Machine-learning estimates, not calculations

Crystal, Symmetry, Case, Functional, Remark, E(2+/3+) - E_VBM [eV]
polar orthorhombic HfO₂, Pca2₁, defect pair of a Na substitutional on Hf and the vanadium interstitial, surrogate HSE06, shallow levels aren't counted, 0.42